Estimated by a model fitted to DFT

- olivine-type BeAl₂O₄(100) with an orthorhombic Bi₂MoO₆(110) overlayer: estimated r2SCAN+rVV10 work of separation 1.7 J/m²
- body-centered cubic Nb(110) with an orthorhombic Mo₂C(010) overlayer: estimated r2SCAN+rVV10 work of separation 4.9 J/m²
- Pm-3m ZrRh3(110) on P-6m2 ZrTe(10-10): estimated r2SCAN+rVV10 work of separation 2.6 J/m²
- orthorhombic RuGa₂(001) with a triclinic Fe₃Al₂Si₃(001) overlayer: estimated r2SCAN+rVV10 work of separation 3.2 J/m²
- tetragonal Ca₄Sb₂O(001) with a trirutile MgSb₂O₆(001) overlayer: estimated r2SCAN+rVV10 work of separation 2.5 J/m²
- cubic Xe(111) with a hexagonal TaB₂(10-11) overlayer: estimated r2SCAN+rVV10 (remark: this method failed a lab check: work of separation) work of separation 0.3 J/m²
- cubic AlSb(110) with a tetragonal ZrSiSe(001) overlayer: estimated r2SCAN+rVV10 (remark: this method failed a lab check: work of separation) work of separation 0.2 J/m²
- cubic BaSnO₃(100) with a hexagonal WC(11-20) overlayer: estimated r2SCAN+rVV10 (remark: this method failed a lab check: work of separation) work of separation 2.6 J/m²
- TiO₂(110) [P4₂/mnm] with a cubic ZnGa₂O₄(111) overlayer: estimated r2SCAN+rVV10 work of separation 1.2 J/m²
- P6/mmm YGa2(11-20) on Fm-3m Ag(110): estimated r2SCAN+rVV10 work of separation 2 J/m²
- cubic TiRu(100) with an α-W(110) overlayer: estimated r2SCAN+rVV10 work of separation 5.3 J/m²
- monoclinic AlNbO₄(001) with an α-Ta(110) overlayer: estimated r2SCAN+rVV10 (remark: this method failed a lab check: work of separation) work of separation 2 J/m²